1. CaZr2Ti4O10 (P1): ML-r2SCAN+U electron density of states mass 4.9 m_e